Estimated by a model fitted to DFT

According to estimated r2SCAN+rVV10, GaSe(0001) (P6_3/mmc) covered by RbN3(100) (I4/mcm) has a work of interfacial separation of 0.25 J/m².
At the estimated r2SCAN+rVV10 level, HfPdSn(110) (F-43m) covered by Cs2GeF6(110) (Fm-3m) shows a work of interfacial separation of 0.78 J/m².
According to estimated r2SCAN+rVV10, CuAlS2(101) (I-42d) covered by Sr2Ru3O10(10-1) (C2/m) (remark: this method failed a lab check: work of separation) has a work of interfacial separation of 1.49 J/m².
According to estimated r2SCAN+rVV10, Pnnm NiSb2(110) on Pm-3m TbHg(110) has a work of interfacial separation of 2.29 J/m².
According to estimated r2SCAN+rVV10, P63/mmc GaSe(0001) on R-3m Ge4As2Te7(0001) has a work of interfacial separation of 0.23 J/m².
According to estimated r2SCAN+rVV10, P63/mmc Zn(0001) on P6/mmm ScB2(11-20) has a work of interfacial separation of 2.74 J/m².
According to estimated r2SCAN+rVV10, CdAs2O6(10-10) (P-31m) covered by Ti5Si4(001) (P4_12_12) (remark: this method failed a lab check: work of separation) has a work of interfacial separation of 4.2 J/m².
At the estimated r2SCAN+rVV10 level, the Bi(0001)–TaC(001) interface (remark: this method has passed no lab check, and failed one on pairs that react) shows a work of separation (WoS) of 0.77 J/m².
According to estimated r2SCAN+rVV10, NbGa3(101) (I4/mmm) covered by V2C(010) (Pbcn) has a work of interfacial separation of 3.78 J/m².
According to estimated r2SCAN+rVV10, LiTaO3(11-20) (R3c) covered by SnO(001) (P4/nmm) has a work of interfacial separation of 0.46 J/m².
According to estimated r2SCAN+rVV10, Mg(0001) (P6_3/mmc) covered by Y2C(0001) (R-3m) has a work of interfacial separation of 1.72 J/m².
According to estimated r2SCAN+rVV10, Si3N4(0001) (P6_3/m) covered by Cs2PbCl6(111) (Fm-3m) has a work of interfacial separation of 1.44 J/m².
According to estimated r2SCAN+rVV10, Ca2Al2O5(010) (Ima2) covered by Zn2PN3(100) (Cmc2_1) has a work of interfacial separation of 1.38 J/m².
According to estimated r2SCAN+rVV10, BaS(100) (Fm-3m) covered by ScPd3(100) (Pm-3m) (remark: this method failed a lab check: work of separation) has a work of interfacial separation of 1.16 J/m².
According to estimated r2SCAN+rVV10, Im-3m W(111) on Cmcm Pd3S(001) has a work of interfacial separation of 4.42 J/m².
At the estimated r2SCAN+rVV10 level, AgScO2(0001) (R-3m) covered by Ga2O3(01-12) (R-3c) shows a work of interfacial separation of 1.1 J/m².
At the estimated r2SCAN+rVV10 level, P-3m1 Ti2O(0001) on P63/mmc Mg(10-10) shows a work of interfacial separation of 2.5 J/m².
According to estimated r2SCAN+rVV10, I4/mmm RbAgO(110) on R-3m NaTmS2(10-14) has a work of interfacial separation of 0.57 J/m².
At the estimated r2SCAN+rVV10 level, Li2AgSb(110) (F-43m) covered by Y2Si2O7(010) (C2/m) shows a work of interfacial separation of 1.32 J/m².
At the estimated r2SCAN+rVV10 level, Pt2Si(100) (I4/mmm) covered by TbHg(110) (Pm-3m) shows a work of interfacial separation of 2.99 J/m².
According to estimated r2SCAN+rVV10, Rh2S3(001) (Pbcn) covered by NbN(100) (Fm-3m) (remark: this method failed a lab check: work of separation) has a work of interfacial separation of 1.75 J/m².
At the estimated r2SCAN+rVV10 level, NiSb2(110) (Pnnm) covered by Ta2Si(101) (I4/mcm) shows a work of interfacial separation of 3.15 J/m².
According to estimated r2SCAN+rVV10, Zr3GeO8(001) (I-42m) covered by NdZn(100) (Pm-3m) (remark: this method failed a lab check: work of separation) has a work of interfacial separation of 2.87 J/m².
According to estimated r2SCAN+rVV10, the Pd(001)–KCl(110) interface (remark: this method failed a lab check: a work of adhesion's change between two substrates) has a work of separation (WoS) of 0.65 J/m².
At the estimated r2SCAN+rVV10 level, Pnma MoGe2(001) on Pnma NiSi(011) shows a work of interfacial separation of 2.98 J/m².
At the estimated r2SCAN+rVV10 level, CuGaS2(110) (I-42d) covered by LaRu2(110) (Fd-3m) (remark: this method failed a lab check: work of separation) shows a work of interfacial separation of 2.26 J/m².
According to estimated r2SCAN+rVV10, the K(110)–polar orthorhombic hafnia-structured HfO2(100) interface (remark: this method failed a lab check: a work of adhesion's change between two substrates) has a work of separation (WoS) of 0.82 J/m².
At the estimated r2SCAN+rVV10 level, Fddd TiGe2(010) on P63/mmc LaSeF(10-14) (remark: this method failed a lab check: work of separation) shows a work of interfacial separation of 0.99 J/m².
At the estimated r2SCAN+rVV10 level, Pm-3n Mo3Ga(110) on P4/mmm CuAu(001) shows a work of interfacial separation of 4.24 J/m².
According to estimated r2SCAN+rVV10, Sc5Si3(10-10) (P6_3/mcm) covered by ZrAl3(001) (I4/mmm) has a work of interfacial separation of 2.54 J/m².
At the estimated r2SCAN+rVV10 level, CaCrO4(100) (I4_1/amd) covered by Rb2TeCl6(111) (Fm-3m) shows a work of interfacial separation of 0.44 J/m².
According to estimated r2SCAN+rVV10, P63/mmc Zn(0001) on P-31m CaSb2O6(10-11) (remark: this method failed a lab check: work of separation) has a work of interfacial separation of 1.12 J/m².